Rough figures, taken from calculations and perturbed at random.

Using approximate HSE06, we find that the charge-state transition level (2-/3-) referenced to the VBM for the In_Hf–V_O center in monoclinic hafnium oxide (P2₁/c) is 5.94 eV.
[approximate HSE06] The metastable charge-state transition level (0/-) referenced to the VBM for the Mg_Al–Sr_La center in rhombohedral lanthanum aluminate is 0.77 eV.
The pair binding energy (neutral pair from neutral constituents, energy cost of separating the pair) for the Ga_Zn–V_Zn center in IGZO (InGaZnO₄) (P2/m, an ordered alloy) (remark: the host may rearrange around v_Zn(0)), according to approximate HSE06, is about 2.93 eV.
In the case of a substitutional Sn impurity (Ga or In site) at the In₀.₂₅Ga₀.₇₅As/GaAs(001) interface (1.56×10¹⁴ per cm²), the interfacial segregation energy relative to bulk In₀.₂₅Ga₀.₇₅As from approximate HSE06 is 0.00 eV.
The entry for S in place of As or P at the interface of In0.5Al0.5As on InP(001) (0.72×10¹⁴ per cm²) records the approximate r2SCAN interfacial segregation energy relative to bulk InP as 0.00 eV.
For interstitial copper diffusion in diamond-cubic silicon (neutral, unpaired electrons: 1) (remark: At the lowest form or the saddle a carrier is only weakly bound, and spreads over much of the supercell), approximate HSE06 gives the three-dimensional migration energy as 0.3 eV.
The approximate HSE06 result for the solute energy within In₀.₅Al₀.₅As referenced to that within In₀.₅Ga₀.₅As of an interfacial Si impurity occupying the Al, Ga or In site in the In₀.₅Al₀.₅As-on-In₀.₅Ga₀.₅As(001) heterostructure (1.44×10¹⁴ per cm²) is about 0.30 eV.
Approximate r2SCAN predicts the energy change on moving from the main interface site to an interstitial site in the interface for interstitial Li at the GaAs/Ge(110) interface (1.46×10¹⁴ per cm²) to be 0.0 eV.
For vacancy-assisted diffusion of substitutional vanadium on rhodium sites in fcc rhodium, approximate r2SCAN gives the Q (diffusion) as about 3.72 eV.
Estimated ΔE relative to the closest pair (lowest found, q = -2, d = 5.45 Å) for the Mg_Ga–Mg_Ga center in zinc-blende gallium phosphide (approximate r2SCAN): -0.09 eV.
Modelling the Sn_Ge–Oᵢ center in zinc-blende SiGe (an ordered alloy) (remark: Sn_Ge–O_i(0) can rearrange into a lower defect; Sn_Ge(0) can rearrange into a lower defect) with approximate HSE06, one finds that the pair binding energy (Fermi energy at the conduction band edge, energy cost of separating the pair) is about 0.1 eV.
At the approximate r2SCAN+rVV10 with HSE06 band edges level, the valence band offset Ev(CuInTe₂) − Ev(Ba₂CaWO₆) for a CuInTe₂(001) (I4̄2d)/Ba₂CaWO₆(110) (I4/m) stack is about 3.37 eV.
Next is In0.4375Ga0.5625As/In0.1875Ga0.8125As0.5Sb0.5 on InP(001), where approximate HSE06 + SOC puts the valence band offset Ev(In₀.₄₃₇₅Ga₀.₅₆₂₅As) − Ev(In₀.₁₈₇₅Ga₀.₈₁₂₅As₀.₅Sb₀.₅) at -0.5 eV.
Within approximate r2SCAN, the solute–vacancy binding energy Eb (Eb > 0 for attraction) for vacancy-assisted diffusion of substitutional aluminum on rhodium sites in fcc rhodium comes to about -0.08 eV.
